Output of a DFT surrogate for real and hypothetical materials (not calculations):

compound & space group & system & theory & median τ$_{ph}$ (heat carriers) [ps] \\
\hline
SnBa$_{3}$O$_{5}$ & P4/ncc & evaluated at temperature T = 300 K & ML-r²SCAN & 3.5 \\
In15Cu3Sn2Se13S15 & P-42m & at 300 K & ML-r²SCAN+rVV10 & 31 \\
LiYMo2O8 & P2/c & at 300 K & ML-r²SCAN & 1.2 \\
P2SeSO & P-1, triclinic & at a temperature of 300 K & ML-r²SCAN+rVV10 & 7 \\
monocalcium gallate (CaGa$_{2}$O$_{4}$) & I4$_{1}$/a & evaluated at temperature T = 300 K & ML-r²SCAN & 11 \\
CsErS2 & R-3m & at 300 K & ML-r²SCAN+rVV10 & 14 \\
RhCdCoF$_{6}$ & Cm & evaluated at temperature T = 300 K & ML-r²SCAN & 6 \\
AgMn$_{4}$Ti$_{3}$O$_{14}$ & Imma & evaluated at temperature T = 300 K & ML-r²SCAN+U & 3.5 \\
AlRaB$_{3}$O$_{7}$ & Cmme & evaluated at temperature T = 300 K & ML-r²SCAN & 18 \\
UPbF$_{6}$ & Fm$\bar{3}$m & evaluated at temperature T = 300 K & ML-r²SCAN & 1.7 \\
Zn$_{2}$PbMgSe$_{4}$ & I$\bar{4}$2m & evaluated at temperature T = 300 K & ML-r²SCAN+rVV10 & 5 \\
C16H10 & P21/c & at 300 K & ML-r²SCAN & 7 \\